Output of a DFT surrogate for materials that may not exist (not simulated directly)

Within ML-r2SCAN+rVV10, ZrTe3 (2L) (remark: this method failed a lab check) is found to have an ideal work of separation of 0.376 J/m².
the SiC2N4(110)/cubic P(111) interface, coincidence cell 4 was studied in ML-r2SCAN+rVV10 with HSE06 band edges, where its ΔEv (film relative to the substrate) equals -1.86 eV.
Within ML-DFT (r2SCAN), Nb2Co21C6 [Fm-3m, #225] is found to have a shear modulus G of 111 GPa.
Within ML-r2SCAN+U+rVV10, CsAgHgCl4 [P4_2/mnm, #136] is found to have a hole eff. mass of 1.29 m_0.
an Au(110) contact to MoSSe monolayer (Se side down) was studied in ML-r2SCAN+rVV10, where its unrelaxed work of separation W_sep equals 0.79 J/m².
MgMnIr2 [C2/m, #12] was studied in ML-DFT (r2SCAN), where its intrinsic resistivity at 300 K equals 27.7 μΩ cm.
amorphous As63Y19Sc13Ti5 oxide was studied in an ML model of a learned potential, where its volumetric mass density equals 4.00 g/cc.
Ca12MnAl5 [P-3, #147] was studied in ML-DFT (r2SCAN), where its predicted E_gap equals 0.00 eV.
CdS(0001) covered by YAg was studied in ML-DFT (r2SCAN), where its interface energy E_int equals -2.49 J/m².
amorphous Ga0.74Lu0.18Hf0.08O1.54 was studied in ML-r2SCAN with HSE06's shift (remark: a learned potential made the glass; this method failed a lab check), where its predicted optical band gap (Tauc) equals 3.88 eV.
Within ML-r2SCAN with HSE06 band edges, Si(110) covered by Au2Ga (remark: this method failed a lab check) is found to have an n-type SBH of 0.77 eV.
Ag3ReBr2F6 [C2/m] was studied in ML-r2SCAN+rVV10, where its unscreened plasma frequency equals 1.04 eV.
Within ML-DFT (r2SCAN), the (10-11) facet of Ti6CoAs2 [P-62m, #189] is found to have an E_vac − EF of 3.65 eV.
PbCd3O6 [R-3] was studied in ML-hybrid DFT (HSE06), where its formation energy equals -0.79 eV atom⁻¹.
Within ML-r2SCAN+rVV10, ZnSiSb2 [I-42d] is found to have a directionally averaged lattice thermal conductivity κl at 300 K for a monoisotopic composition (Peierls–Boltzmann equation, r2SCAN) of 22.8 W m-1 K-1.
Within ML-DFT (r2SCAN), Ba4Ti6Ni5P25 [Pnma, #62] is found to have a formation energy of -0.86 eV atom⁻¹.
Within ML-DFT (r2SCAN), amorphous Si0.41Y0.37Al0.22O1.7 (remark: a learned potential made the glass) is found to have a static dielectric constant ε0 of 9.8.
Within ML-DFT (r2SCAN), CsK3Na2Bi2 [C2/m] is found to have an electronic contribution to the dielectric constant from r2SCAN of 7.61.
Within ML-r2SCAN+rVV10, ScC3N5 [P-6, #174] is found to have a predicted E_gap of 1.48 eV.
Within ML-r2SCAN with HSE06 band edges, NbB2 on AlN(10-10) (remark: this method failed a lab check) is found to have an n-type SBH of 2.54 eV.
CsHTe [Amm2, #38] was studied in ML-DFT (r2SCAN), where its predicted E_gap equals 0.66 eV.
amorphous aluminum silicon lanthanum oxynitride (Al0.61Si0.27La0.12O1.492N0.095) was studied in ML-r2SCAN with HSE06's shift (remark: a learned potential made the glass; this method failed a lab check), where its predicted optical band gap (Tauc) equals 6.03 eV.
Within ML-r2SCAN with HSE06 band edges, V_Ge in GeSi2S6 [C2/c, #15] (defect formation energy minimized over growth conditions) (remark: further charges may be stable) is found to have a defect formation energy at mid-gap of 1.80 eV.
C34H28Cl4Fe2Si2O8 [P-1, #2] was studied in ML-r2SCAN+rVV10, where its predicted E_gap equals 2.91 eV.
Within ML-r2SCAN+U, Ti4Co(PO4)6 [P4/mbm, #127] is found to have a formation energy of -2.73 eV atom⁻¹.
Within ML-r2SCAN, from the Fermi surface, ScZrSn [P4/nmm, #129] is found to have an average Drude plasma frequency of 2.76 eV.
Within ML-DFT (r2SCAN), the (10-11) surface of SrMg(CO3)2 [R-3] is found to have a surface energy γ of 0.65 J/m².
Si(111) covered by RuSb, with segregated Er was studied in ML-DFT (r2SCAN), where its interface energy E_int equals -0.59 J/m².
Within ML-DFT (r2SCAN), Na solute in Al at 800 K is found to have a grain boundary segregation free energy of -0.76 eV.
Within ML-DFT (r2SCAN), C3H11IN2 [P2_1/c, #14] (remark: without LO-TO splitting) is found to have a top zone-centre optical mode of 3470 cm-1.
Within ML-hybrid DFT (HSE06), amorphous Si0.7Mg0.13Al0.1Sc0.07O1.78 (remark: a learned potential made the glass) is found to have a predicted band gap Eg including band-tail states of 5.69 eV.
Within ML-r2SCAN+rVV10 with HSE06 band edges, Fe on Sb's site in GaSb [F-43m] (remark: further charges may be stable) is found to have a (+/0) CTL above the VBM of 0.01 eV.